1. orthorhombic SrAl$_{4}$O$_{7}$ [Pmn2$_{1}$, no. 31], for T = 300 K: ML-r²SCAN median group velocity of heat-carrying phonons 2.21 km s⁻¹
2. SnGeO2 [P1], at 300 K: ML-r2SCAN+U median group velocity of heat-carrying phonons 2.09 km s⁻¹